Neural-network predictions for materials that may not exist (not simulated directly)

[ML-r2SCAN+U and HSE06] triclinic W2MoAc2K2O11 (space group P-1): static ε_r = 21.7
[ML-r2SCAN] rhombohedral HfMnO3 (space group R-3c), (10-14) facet: surface formation energy = 1.24 J m-2
[ML-r2SCAN] monoclinic Al2Nb2Li2Ra4O13 (space group Cc): incompressibility = 87 GPa
[ML-DD-RSH-CAM] Sr2InNbO6 (space group P21/c), F on O's site (remark: further charges may be stable): (0/-1) thermodynamic transition level above the valence band edge = 5.55 eV
[ML-HSE06+SOC] In0.75Al0.25As/In0.8125Al0.1875As on InAs0.6875P0.3125(001) (remark: this method failed a lab check): conduction band lineup (In0.8125Al0.1875As measured from In0.75Al0.25As) = -0.08 eV
[ML-r2SCAN+rVV10 with HSE06 band edges] P21/c Pb2O3(100) on Pnma La2TiO5(001): valence band lineup (Pb2O3 measured from La2TiO5) = 0.62 eV
[ML-HSE06] tetragonal ordered AlSb0.5As0.5 (space group I-42d), S-on-As substitution (S_As) (remark: further charges may be stable): (0/-1) thermodynamic transition level above the valence band edge = 1.67 eV
[ML-r2SCAN+rVV10] MgPd(100)/NiSi2(111) interface (remark: this method failed a lab check): work of separation W_sep = 3.22 J m-2
[ML-HSE06] trigonal barium zinc niobium oxide (space group P-3m1), (21-32) facet, from the bulk band edges: valence band maximum below the vacuum level = 6.48 eV
[ML-PBEsol] hexagonal FeMnErGe2 (space group P6/mmm): resistivity ρ at 300 K = 86 μΩ cm
[ML-DD-RSH-CAM] tetragonal Ga2AgAsS2 (space group I-4m2), S monovacancy (V_S) (remark: further charges may be stable): (0/-1) thermodynamic transition level above the valence band edge = 1.17 eV
[an ML model of the study of a defect (r2SCAN, against HSE06's band edges)] rhombohedral AlLu3O6 (space group R-3), Mg interstitial (Mg_i) (remark: further charges may be stable): ΔE_f of the defect at midgap under optimal growth conditions for its formation = 0.56 eV